Learned estimates of DFT results for possibly hypothetical materials

ML-r2SCAN+rVV10 predicts that single-layer SnSe/Ta₂Se has an unrelaxed work of separation W_sep of 0.38 J/m^2.
ML-r2SCAN+rVV10 gives PdBi₁₀O₉N₁₀ (001) (P-4) an ionization energy of 4.43 eV.
ML-r²SCAN predicts that an amorphous SiO₂/HfO₂ gate stack with 10.9×10¹⁴ cations/cm² in its 50% Be–50% Lu oxide dipole layer (remark: a learned potential made the glass; this method failed a lab check; the HfO2 is largely crystalline) has a gate threshold voltage shift of -0.130 V.
ML-r²SCAN predicts that a Sb contact to AlSb(001) has a γ_int of 0.61 J/m^2.
ML-r2SCAN+rVV10 predicts that W₆Ta₃Zr₂N₁₁ (C2) has an estimated bandgap energy of 0.00 eV.
ML-HSE06 + SOC gives the AlN/In₀.₁₈₇₅Al₀.₇₅Ga₀.₀₆₂₅N heterojunction, strained to GaN (0001) (remark: this method failed a lab check) a conduction-band offset (In₀.₁₈₇₅Al₀.₇₅Ga₀.₀₆₂₅N minus AlN) of -1.12 eV.
ML-r2SCAN+rVV10 predicts that InLiSiS₄ (Imma) has a formation enthalpy of -0.87 eV atom⁻¹.
ML-HSE06 on a learned potential's paths gives magnesium vacancy hopping in Ga₂Mg₂S₅ (Ima2) (ion charge: 2, path: the easiest) a diffusion barrier of 0.83 eV.
ML-r2SCAN+rVV10, averaged at 300 K predicts that Co₇Fe₇Al₂O₂₄ (P-1) has a ⟨mh*⟩ of 4.9 m_0.
ML-r2SCAN+rVV10 gives amorphous Ta₀.₉₁Y₀.₀₉O₂.₄₁ (remark: a learned potential made the glass) an energy of formation from the elements of -3.10 eV atom⁻¹.
ML-r²SCAN gives LiTeNO₂F₈ (C2/m) a hole mass of 24.3 m_0.
ML-r2SCAN+rVV10 with HSE06 band edges predicts that monolayer phosphorene on TiS2 (remark: this method failed a lab check) has a ΦBn of 1.31 eV.
ML-r2SCAN+rVV10 predicts that amorphous silicon lanthanum aluminum oxynitride (Si₀.₅₇La₀.₃₁Al₀.₁₂O₀.₇₁₄N₀.₇₁₄) (remark: a learned potential made the glass) has an energy of formation from the elements of -2.30 eV atom⁻¹.
an ML model of a dielectric-dependent hybrid + SOC gives the β-Al₀.₇₅In₀.₅Ga₀.₇₅O₃/β-Al₀.₂₅In₀.₅Ga₁.₂₅O₃ heterojunction, strained to β-Ga₂O₃ (−201) (remark: this method failed a lab check) a valence-band offset (β-Al₀.₇₅In₀.₅Ga₀.₇₅O₃ minus β-Al₀.₂₅In₀.₅Ga₁.₂₅O₃) of -0.09 eV.
ML-HSE predicts that a sulfur monovacancy in CrS (R3m) (remark: further charges may be stable) has an E(−1/0) - E_VBM of 1.25 eV.
ML-r²SCAN predicts that CaRa₅O₆ (C2/m) has an electronic contribution to the dielectric constant of 4.14.